Approximate values from a learned model for known or invented materials

Task: estimate the ML-r²SCAN+rVV10 with HSE06 band edges result for gallium(010)/single-layer lead iodide (remark: this method failed a lab check).
Answer: n-type barrier height -0.01 eV